# A fitted model's guesses for materials that may not exist

We ran ML-DFT-r2SCAN on In3B7Ir2 (No. 10) and found that its interband ε2 (1 eV) is 24.6.
We ran ML-DFT-r2SCAN on Ca2IrPd3Pt4 (No. 115) and found that its interband ε2 (1 eV) is 49.8.
We ran ML-DFT-r2SCAN on La2Y4InIr5 (No. 147) and found that its interband ε2 (1 eV) is 36.3.
When Cr2MoNi (No. 123) is calculated with ML-DFT-r2SCAN, the interband ε2 (1 eV) is 45.0.
When HfTa9Nb2C6 (No. 38) is calculated with ML-DFT-r2SCAN, the interband ε2 (1 eV) is 30.7.
When PdIr2Ga3 (P4/mmm) is calculated with ML-DFT-r2SCAN, the interband ε2 (1 eV) is 24.0.
When Sc3BiSb2 (No. 63) is calculated with ML-DFT-r2SCAN, the interband ε2 (1 eV) is 15.1.
We ran ML-DFT-r2SCAN on SFe2Pd (P4/mmm) and found that its interband ε2 (1 eV) is 32.7.